Values estimated by a neural network for real and hypothetical materials.

According to ML-r2SCAN+rVV10, the interface between Pb(001) and TiO<sub>2</sub>(110) (brookite structure) (remark: this method failed a lab check) has an ideal work of separation (W<sub>sep</sub>) of 0.50 J m-2.

According to ML-r2SCAN meta-GGA, B<sub>4</sub>BiMoTa<sub>26</sub>W<sub>3</sub> [P2/m] has an electrical resistivity at 300 K of 54 uOhm cm.

At the ML-HSE06 hybrid DFT level, antisite nickel on the selenium sublattice (Ni<sub>Se</sub>) in Ga<sub>2</sub>NiSe<sub>4</sub> [P1] (remark: further charges may be stable) shows a trap level E<sub>t</sub> − E<sub>v</sub> (-1/0) of 1.05 eV.

According to ML-r2SCAN meta-GGA, a neutral Nb vacancy in KNb2PS2 [R-3m] (Nb-rich) has a formation energy E<sub>f</sub> of 2.76 eV.

According to ML-HSE06 + spin-orbit coupling, the SiGe (37.5% Ge)–SiGe (40.625% Ge) heterointerface grown on Ge(110) (remark: this method failed a lab check) has a conduction-band edge of the second layer above that of the first layer of 0.02 eV.

At the ML-r2SCAN+rVV10 with HSE06 band edges level, TiC(100) (Fm-3m)/WO<sub>3</sub>(100) (Pnma) (remark: this method failed a lab check) shows a Schottky barrier Φ<sub>n</sub> of -0.04 eV.

At the ML-HSE06 hybrid DFT level, SeTi<sub>5</sub> [C2/m] shows a predicted band gap of 0.00 eV.

According to ML-r2SCAN meta-GGA, the Au_Sb–Sb_Au double antisite in AuHoSb<sub>2</sub> [P4/nmm] (charge: 0) has a site-exchange energy for two neighboring atoms of 1.80 eV.

At the ML-r2SCAN+rVV10 with HSE06 band edges level, a CaS(100) (Fm-3m)/MgTiO<sub>3</sub>(0001) (R-3) heterostructure shows a valence-band edge of the film above that of the substrate of 2.44 eV.

According to ML-r2SCAN meta-GGA, Al<sub>2</sub>CRuTa<sub>3</sub> [Fd-3m] has a bulk modulus of 237 GPa.

At the ML-r2SCAN meta-GGA level, Ca<sub>2</sub>FeGe<sub>2</sub>Pd [P-6m2] shows a shear modulus of 30.6 GPa.

At the ML-DD-RSH-CAM level, substitutional aluminum (Al<sub>Si</sub>) in Si [Cmcm] (remark: further charges may be stable) shows a trap level E<sub>t</sub> − E<sub>v</sub> (-1/0) of 0.01 eV.

At the ML-r2SCAN meta-GGA level, Zn at infinite dilution in Zr [P6<sub>3</sub>/mmc] shows a heat of solution with respect to the pure elemental solute of -0.14 eV.

According to an ML model of a learned potential, melt-quenched amorphous 39.1SiO<sub>2</sub>–30.2SrO–11.7Al<sub>2</sub>O<sub>3</sub>–19MgO (mol%) has a mass density of 3.21 g/cm^3.

At the ML-r2SCAN meta-GGA level, C<sub>8</sub>LaMnTa<sub>3</sub>Zr<sub>3</sub> [Amm2] shows an electrical resistivity at 300 K of 83 uOhm cm.

According to ML-r2SCAN with HSE06 band edges, gold at the yttrium position (Au<sub>Y</sub>) in F<sub>5</sub>SrY [C2/c] (remark: further charges may be stable) has a trap level E<sub>t</sub> − E<sub>v</sub> (-1/0) of 4.24 eV.

At the ML-HSE06 hybrid DFT level, a native barium interstitial (Ba<sub>i</sub>) in Ba<sub>5</sub>O<sub>15</sub>Ta<sub>4</sub> [P-1] (remark: further charges may be stable) shows a trap level E<sub>t</sub> − E<sub>v</sub> (-1/0) of 4.49 eV.

At the ML-r2SCAN+rVV10 level, Bi<sub>4</sub>SiSr<sub>2</sub> [I-42d] shows a bulk modulus of 35.2 GPa.

According to ML-r2SCAN+rVV10, melt-quenched amorphous Si<sub>0.94</sub>Zr<sub>0.06</sub>O<sub>0.58</sub>N<sub>0.947</sub> (remark: a learned potential made the glass) has an elastic modulus of 185 GPa.

According to ML-r2SCAN meta-GGA, NaNb2OsO6 [Cmcm] has a formation energy per atom of -2.21 eV/atom.

According to ML-r2SCAN+rVV10 with HSE06 band edges, Sr(0001) (P6<sub>3</sub>/mmc)/TeO<sub>2</sub>(101) (P4<sub>1</sub>2<sub>1</sub>2) (remark: this method failed a lab check) has a Schottky barrier Φ<sub>n</sub> of 1.00 eV.

At the ML-HSE06 hybrid DFT level, N on O's site in Al6WO12 [R-3] (remark: further charges may be stable) shows a trap level E<sub>t</sub> − E<sub>v</sub> (0/+1) of 1.32 eV.

At the ML-r2SCAN+rVV10 with HSE06 band edges level, monolayer GeSe on Ag(111) (remark: this method failed a lab check) shows a Schottky barrier Φ<sub>n</sub> of 0.84 eV.

At the ML-r2SCAN meta-GGA level, the (101) facet of Ni<sub>3</sub>O<sub>8</sub>PV [C2/m] shows a surface energy γ of 0.91 J m-2.